Surrogate-model predictions

According to ML-r2SCAN+rVV10, rock-salt thorium monophosphide (100) with a CaCu5-type YCo5(0001) overlayer has a work of separation of 3.16 J/m².
At the ML-r2SCAN+rVV10 level, cubic tantalum nitride (100) with a tetragonal VNi3(101) overlayer shows a work of separation of 4.15 J/m².
According to ML-r2SCAN+rVV10, rhombohedral trifluoride-structured aluminum fluoride (10−10) covered by ruthenium(0001) (remark: this method failed a lab check: a work of adhesion's change between two substrates) has a work of separation of 0.59 J/m².
At the ML-r2SCAN+rVV10 level, indium monoselenide (0001) [P-6m2] with a Mn5Si3-type Y5Si3(0001) overlayer (remark: this method failed a lab check: work of separation) shows a work of separation of 2.16 J/m².
At the ML-r2SCAN+rVV10 level, tetragonal lead chlorofluoride (001) with a rhombohedral barium hexafluorosilicate (11-20) overlayer shows a work of separation of 0.23 J/m².
According to ML-r2SCAN+rVV10, hexagonal AuSn(10-10) with a tetragonal NbPd3(101) overlayer has a work of separation of 3.1 J/m².
According to ML-r2SCAN+rVV10, rhombohedral Ga3PO7(11-20) with a tetragonal tungsten disilicide (001) overlayer (remark: this method failed a lab check: work of separation) has a work of separation of 2.5 J/m².
At the ML-r2SCAN+rVV10 level, I41md NbP(103) on Im-3m Mo(100) shows a work of separation of 4.27 J/m².
According to ML-r2SCAN+rVV10, tetragonal ditungsten boride (211) with a hexagonal Zr5Si3(10-10) overlayer has a work of separation of 4.58 J/m².
At the ML-r2SCAN+rVV10 level, Fm-3m Fe3Si(111) on P63/mmc Ho(10-11) shows a work of separation of 3.55 J/m².
According to ML-r2SCAN+rVV10, cubic Laves phase YNi2(100) with a δ-Ni2Si(001) overlayer has a work of separation of 3.64 J/m².
At the ML-r2SCAN+rVV10 level, Sr-terminated orthorhombic perovskite-structured strontium hafnate (010) covered by lanthanum(001) (remark: this method failed a lab check: a work of adhesion's change between two substrates) shows a work of separation of 1.2 J/m².
According to ML-r2SCAN+rVV10, P-6m2 MoP(10-11) on Pmmn TaNi3(010) has a work of separation of 4.67 J/m².
According to ML-r2SCAN+rVV10, α-Al(100) with a CrB-type tantalum monoboride (111) overlayer has a work of separation of 3.61 J/m².
At the ML-r2SCAN+rVV10 level, tetragonal strontium peroxide (001) with a rhombohedral barium hexafluorogermanate (11-20) overlayer shows a work of separation of 0.43 J/m².
According to ML-r2SCAN+rVV10, rhombohedral ZnPdF6(01-12) with an α-Al(110) overlayer (remark: this method failed a lab check: work of separation) has a work of separation of 4.84 J/m².
According to ML-r2SCAN+rVV10, tetragonal praseodymium oxybromide (001) with a tetragonal Ba2ZrO4(001) overlayer has a work of separation of 0.31 J/m².
At the ML-r2SCAN+rVV10 level, P63/mmc Pt2Si3(0001) on Pm-3m TiIr3(110) shows a work of separation of 5.05 J/m².
At the ML-r2SCAN+rVV10 level, P4/mmm MnIr(101) on P63/mmc AlTi4N3(0001) shows a work of separation of 4.89 J/m².
According to ML-r2SCAN+rVV10, cubic boron arsenide (110) with an orthorhombic lanthanum scandate (100) overlayer has a work of separation of 1.29 J/m².
According to ML-r2SCAN+rVV10, rhombohedral antimony(0001) with a tetragonal niobium phosphide (103) overlayer has a work of separation of 0.86 J/m².
According to ML-r2SCAN+rVV10, I-42d CdSnAs2(110) on I-42d AgInSe2(110) has a work of separation of 1.07 J/m².
At the ML-r2SCAN+rVV10 level, Pm-3m YbIn(100) on P63/mmc ZrNi3(0001) shows a work of separation of 3 J/m².
At the ML-r2SCAN+rVV10 level, β-Ba2TiO4(10-1) with a rhombohedral RbErO2(10-14) overlayer shows a work of separation of 0.95 J/m².